{"formula": "Fm-3m Al(111)/R-3m GaGeTe(0001)", "xc": "ML-r2SCAN+rVV10 with HSE06 band edges", "remark": "this method failed a lab check", "electron barrier [eV]": 0.27}
{"formula": "P213 PtAl(100)/F-43m BeS(111)A, coincidence cell 2", "xc": "ML-r2SCAN+rVV10 with HSE06 band edges", "remark": "this method failed a lab check", "electron barrier [eV]": 1.88}
{"formula": "Pnma NiSi(111)/Pnma TaVO5(010)", "xc": "ML-r2SCAN+rVV10 with HSE06 band edges", "remark": "this method failed a lab check", "electron barrier [eV]": 0.10}
{"formula": "Fm-3m TiN(100) on F-43m CuCl(110)", "xc": "ML-r2SCAN+rVV10 with HSE06 band edges", "remark": "this method failed a lab check", "electron barrier [eV]": 0.69}
{"formula": "P63/mmc Ru(10-10) on Fm-3m PbSe(100)", "xc": "ML-r2SCAN+rVV10 with HSE06 band edges", "remark": "this method failed a lab check", "electron barrier [eV]": -0.13}
{"formula": "Pm-3m HfIr3(100)/Cmcm AgCuS(100)", "xc": "ML-r2SCAN+rVV10 with HSE06 band edges", "remark": "this method failed a lab check", "electron barrier [eV]": 0.52}
{"formula": "Fm-3m Cu(111)/C2/c Y2GeO5(20-1)", "xc": "ML-r2SCAN+rVV10 with HSE06 band edges", "remark": "this method failed a lab check", "electron barrier [eV]": 2.03}
{"formula": "P-6m2 WC(10-11)/R-3m AgInO2(11-20)", "xc": "ML-r2SCAN+rVV10 with HSE06 band edges", "remark": "this method failed a lab check", "electron barrier [eV]": -0.15}
{"formula": "Fm-3m Ag(100) on F-43m ZnSe(100)", "xc": "ML-r2SCAN+rVV10 with HSE06 band edges", "remark": "this method failed a lab check", "electron barrier [eV]": 1.14}
{"formula": "P63/mmc Hf2S(0001) on Pnnm InS(010), fit 2", "xc": "ML-r2SCAN+rVV10 with HSE06 band edges", "remark": "this method failed a lab check", "electron barrier [eV]": 0.85}
{"formula": "P-3m1 SiTe2(01-11)/Fm-3m Na2Se(111), coincidence cell 2", "xc": "ML-r2SCAN+rVV10 with HSE06 band edges", "remark": "this method failed a lab check", "electron barrier [eV]": 2.62}
{"formula": "I4/mcm Hf2Si(211) on F-43m InP(110)", "xc": "ML-r2SCAN+rVV10 with HSE06 band edges", "remark": "this method failed a lab check", "electron barrier [eV]": 0.28}